1. Si₁₋ₓGeₓ (x = 0.84375)/In₀.₂₅Al₀.₇₅As₀.₄₃₇₅P₀.₅₆₂₅ interface, coherently strained to (001)-oriented GaAs: ML-HSE06+SOC (remark: this method failed a lab check) valence band offset (Si₀.₁₅₆₂₅Ge₀.₈₄₃₇₅ relative to In₀.₂₅Al₀.₇₅As₀.₄₃₇₅P₀.₅₆₂₅) 1.14 eV
2. InAs₀.₁₂₅P₀.₇₅Sb₀.₁₂₅/In₀.₂₅Al₀.₇₅As₀.₈₇₅P₀.₁₂₅ interface, coherently strained to (001)-oriented InP: ML-HSE06+SOC (remark: this method failed a lab check) valence band offset (InAs₀.₁₂₅P₀.₇₅Sb₀.₁₂₅ relative to In₀.₂₅Al₀.₇₅As₀.₈₇₅P₀.₁₂₅) 0.31 eV
3. Al₀.₁₂₅Ga₀.₈₇₅As₀.₅₆₂₅Sb₀.₄₃₇₅/AlAs₁₋ₓSbₓ (x = 0.6875) interface, coherently strained to (001)-oriented GaAs: ML-HSE06+SOC (remark: this method failed a lab check) valence band offset (Al₀.₁₂₅Ga₀.₈₇₅As₀.₅₆₂₅Sb₀.₄₃₇₅ relative to AlAs₀.₃₁₂₅Sb₀.₆₈₇₅) 0.10 eV
4. Al0.75In0.25Sb/AlSb on InAs(001): ML-HSE06+SOC (remark: this method failed a lab check) valence band offset (Al₀.₇₅In₀.₂₅Sb relative to AlSb) 0.20 eV
5. In₀.₅Al₀.₃₁₂₅Ga₀.₁₈₇₅As/In₀.₉₃₇₅Al₀.₀₆₂₅As₀.₇₅P₀.₂₅ interface, coherently strained to (110)-oriented ZnS₀.₄Te₀.₆: ML-HSE06+SOC (remark: this method failed a lab check) valence band offset (In₀.₅Al₀.₃₁₂₅Ga₀.₁₈₇₅As relative to In₀.₉₃₇₅Al₀.₀₆₂₅As₀.₇₅P₀.₂₅) -0.19 eV
6. InₓGa₁₋ₓAs (x = 0.25)/InₓGa₁₋ₓP (x = 0.3125) interface, coherently strained to (001)-oriented GaAs: ML-HSE06+SOC (remark: this method failed a lab check) valence band offset (In₀.₂₅Ga₀.₇₅As relative to In₀.₃₁₂₅Ga₀.₆₈₇₅P) 0.51 eV
7. AlP0.4375Sb0.5625/In0.8125Ga0.1875As0.75P0.25 on InP(110): ML-HSE06+SOC (remark: this method failed a lab check) valence band offset (AlP₀.₄₃₇₅Sb₀.₅₆₂₅ relative to In₀.₈₁₂₅Ga₀.₁₈₇₅As₀.₇₅P₀.₂₅) -0.04 eV
8. Cd0.0625Zn0.9375O/Al0.6875Ga0.3125N on Al0.0625Ga0.9375N(10−10): ML-HSE06+SOC (remark: this method failed a lab check) valence band offset (Cd₀.₀₆₂₅Zn₀.₉₃₇₅O relative to Al₀.₆₈₇₅Ga₀.₃₁₂₅N) 0.55 eV
9. Al₀.₈₇₅Ga₀.₁₂₅As₀.₈₇₅P₀.₁₂₅/ZnSe interface, coherently strained to (001)-oriented GaAs: ML-HSE06+SOC (remark: this method failed a lab check) valence band offset (Al₀.₈₇₅Ga₀.₁₂₅As₀.₈₇₅P₀.₁₂₅ relative to ZnSe) 0.47 eV
10. GaAs0.9375P0.0625/In0.5625Ga0.4375As on AlAs0.5P0.5(001): ML-HSE06+SOC (remark: this method failed a lab check) valence band offset (GaAs₀.₉₃₇₅P₀.₀₆₂₅ relative to In₀.₅₆₂₅Ga₀.₄₃₇₅As) -0.26 eV
11. ZnO/In₀.₀₆₂₅Al₀.₁₈₇₅Ga₀.₇₅N interface, coherently strained to (0001)-oriented Al₀.₁₈₇₅Ga₀.₈₁₂₅N: ML-HSE06+SOC (remark: this method failed a lab check) valence band offset (ZnO relative to In₀.₀₆₂₅Al₀.₁₈₇₅Ga₀.₇₅N) 0.16 eV
12. AlₓGa₁₋ₓN (x = 0.6875)/In₀.₁₂₅Al₀.₆₂₅Ga₀.₂₅N interface, coherently strained to (0001)-oriented InN: ML-HSE06+SOC (remark: this method failed a lab check) valence band offset (Al₀.₆₈₇₅Ga₀.₃₁₂₅N relative to In₀.₁₂₅Al₀.₆₂₅Ga₀.₂₅N) 0.00 eV
13. GaN/Mg₀.₁₂₅Cd₀.₁₂₅Zn₀.₇₅O interface, coherently strained to (0001)-oriented Al₀.₃₁₂₅Ga₀.₆₈₇₅N: ML-HSE06+SOC (remark: this method failed a lab check) valence band offset (GaN relative to Mg₀.₁₂₅Cd₀.₁₂₅Zn₀.₇₅O) -0.06 eV
14. AlSb/InₓAl₁₋ₓSb (x = 0.8125) interface, coherently strained to (001)-oriented InAs: ML-HSE06+SOC (remark: this method failed a lab check) valence band offset (AlSb relative to In₀.₈₁₂₅Al₀.₁₈₇₅Sb) -0.59 eV
15. InₓAl₁₋ₓN (x = 0.0625)/MgₓZn₁₋ₓO (x = 0.25) interface, coherently strained to (0001)-oriented GaN: ML-HSE06+SOC (remark: this method failed a lab check) valence band offset (In₀.₀₆₂₅Al₀.₉₃₇₅N relative to Mg₀.₂₅Zn₀.₇₅O) -0.40 eV
16. AlₓGa₁₋ₓP (x = 0.5625)/AlₓGa₁₋ₓP (x = 0.125) interface, coherently strained to (001)-oriented AlP: ML-HSE06+SOC (remark: this method failed a lab check) valence band offset (Al₀.₅₆₂₅Ga₀.₄₃₇₅P relative to Al₀.₁₂₅Ga₀.₈₇₅P) -0.28 eV